ML estimates (not first-principles results).

compound  symmetry  method  surface energy [J/m2]
Ru₁₂Th₂As₇(10-11) surface  P-3, trigonal  ML-r2SCAN  1.72
GdBS₃(100) surface  Pba2, orthorhombic  ML-r²SCAN+rVV10  0.55